Crystal  Space group  System  Method  Remark  Result
Cr(110) on LaOCl(001) (matlockite structure)  -  -  ML-r2SCAN+rVV10  this method failed a lab check  ideal work of separation 0.74 J/m^2
Be5Au on AlGaN2(10-10)  -  -  ML-r2SCAN with HSE06 band edges  this method failed a lab check  barrier height Φ$_{Bn}$ 1.53 eV
SrSnO3/NaSbO3 on SrTiO3(001)  -  -  an ML model of a dielectric-dependent hybrid with spin–orbit coupling  this method failed a lab check  CBO (NaSbO$_{3}$ − SrSnO$_{3}$) -1.59 eV
a-SiO$_{2}$/(Be,Y)O$_{x}$/a-HfO$_{2}$ (Be:Y = 50:50 in the interlayer)  -  -  ML-r2SCAN  a learned potential made the glass; this method failed a lab check; the HfO2 is largely crystalline  Vth change -0.192 V
rhombohedral Cu$_{4}$CoTa$_{3}$O$_{12}$  R3  -  ML-r2SCAN+U  -  enthalpy of formation -2.05 eV/atom
trigonal Nb$_{9}$GaCoC$_{5}$  P3m1  (10$\bar{1}$1) surface  ML-r2SCAN  -  surface energy per unit area 2.45 J/m^2
amorphous Si71Y24B5 oxynitride with 11% N  -  -  ML-r2SCAN+rVV10  a learned potential made the glass  Young's modulus 87 GPa
PbSn3Se4  Pm-3m  -  ML-HSE06  -  estimated electronic band gap 0.00 eV